Fm-3m Al(100) on P63/mmc GaS(0001) was studied in ML-r2SCAN+rVV10 (remark: this method failed a lab check), where its work of separation W_sep equals 0.27 J/m². Cu alloyed with Ga (T = 450 K) was studied in ML-DFT-r2SCAN, where its grain-boundary segregation free energy ΔG_seg equals -0.23 eV. Lu3TaO7 (space group P-1) was studied in ML-DFT-r2SCAN, where its optical permittivity ε_opt equals 4.38. Within ML-DFT-HSE06, GaAu₅Sr (space group I4/mcm) is found to have an estimated band gap of 0.00 eV. amorphous Al51Sn31Ga18 oxide was studied in ML-r2SCAN+rVV10 (remark: a learned potential made the glass), where its modulus of elasticity equals 147 GPa. Within an ML model of a dielectric-dependent hybrid + SOC, the junction between β-Al₀.₇₅In₀.₂₅GaO₃ and β-Al₀.₅Ga₁.₅O₃, coherently strained to (010)-oriented β-Al₂O₃ (remark: this method failed a lab check) is found to have a valence band step from β-Al₀.₅Ga₁.₅O₃ to β-Al₀.₇₅In₀.₂₅GaO₃ of 0.02 eV. Within ML-r2SCAN+rVV10, amorphous Si80Ni14B6 oxide (remark: a learned potential made the glass) is found to have a modulus of elasticity of 63 GPa. the Co₄PrB (213̄0) surface (space group P6/mmm) was studied in ML-DFT-r2SCAN, where its E_surf equals 1.97 J/m².